Machine-learning estimates, not calculations

Q: What does surrogate r2SCAN+rVV10 give for Fm-3m Au(111) on Fm-3m Cu(100)?
A: The work of separation (WoS) is 3.04 J/m^2.

Task: estimate the surrogate r2SCAN+rVV10 result for body-centered cubic tungsten(110)/tantalum trisulfide (10-1).
Answer: work of separation (WoS) 1.68 J/m^2